Surrogate-model predictions

Compound; Functional; Remark; Result
Pnma SrSnO3(001) covered by Fm-3m K2Te(110); ML-estimated r2SCAN+rVV10; -; separation work 0.84 J/m2
Ba(110)/MoO2(−101) (tugarinovite type) interface; ML-estimated r2SCAN+rVV10; this method has passed no lab check, and failed one on pairs that react; ideal work of separation (W_sep) 2.21 J/m2
Fm-3m Cu(111) on Pm-3n Nb3Te(111); ML-estimated r2SCAN+rVV10; -; separation work 3.31 J/m2
Im-3m V(110) covered by P63/mcm Zr5Al3C(10-11); ML-estimated r2SCAN+rVV10; -; separation work 3.79 J/m2
P6/mmm HfB2(10-11) covered by P63/mmc TaS2(0001); ML-estimated r2SCAN+rVV10; -; separation work 1.73 J/m2
Pa-3 MgSe2(100) covered by Fm-3m LaTe(100); ML-estimated r2SCAN+rVV10; this method failed a lab check: work of separation; separation work 1.63 J/m2
Pm-3n Mo3Ga(111) on R-3m Tl2O(0001); ML-estimated r2SCAN+rVV10; this method failed a lab check: work of separation; separation work 1.56 J/m2
R-3m As(0001) covered by R-3m Bi(01-12); ML-estimated r2SCAN+rVV10; -; separation work 0.39 J/m2
Pnma CaSc2O4(001) covered by I4/mcm Pt3Ge(112); ML-estimated r2SCAN+rVV10; this method failed a lab check: work of separation; separation work 1.46 J/m2
P63/mmc La(0001) covered by Fm-3m NbC(100); ML-estimated r2SCAN+rVV10; -; separation work 2.47 J/m2
Pt(111)/MoB(112) (α-MoB type) interface; ML-estimated r2SCAN+rVV10; this method has passed no lab check, and failed one on pairs that react; ideal work of separation (W_sep) 4.34 J/m2
Cmc21 Sr2Nb2O7(010) covered by Pnnm Pd2B(101); ML-estimated r2SCAN+rVV10; this method failed a lab check: work of separation; separation work 0.64 J/m2